Machine-learning estimates, not calculations

Crystal & Theory & Remark & Work of separation [J/m²] \\
\hline
Cmcm ZrGe2(021) on Pm-3m CsBr(110) & surrogate r2SCAN+rVV10 & this method failed a lab check: work of separation & 0.31 \\